Ca3RuRh3Ge2 (P-62m) | ML-DFT-r2SCAN | color coordinate L*: 77.8
NdBi4Zn (No. 51) | ML-DFT-r2SCAN | daylight transmission at 10 nm thickness: 17.6 %
Ca(111)/YF3(001) (β-YF3 type) | ML-r²SCAN+rVV10 (remark: this method failed a lab check) | wetting angle: 45 degrees
Re15Mo4Ru5 (No. 100) | ML-DFT-r2SCAN | reflectance at 550 nm: 63.0 %
FeCo3F8 (No. 21) | ML-r²SCAN+U | highest zone-centre LO frequency: 525 cm-1
Cs3Ce2PuSe6 (100) (No. 12) | ML-r²SCAN+rVV10 | estimated E_gap at the surface: 0.39 eV
K2Na3Ti15O20 (Cmce) | ML-DFT-r2SCAN | daylight transmission at 10 nm thickness: 54.1 %
Ta3Mo2B2 (Cmmm) | ML-DFT-r2SCAN | C12: 163 GPa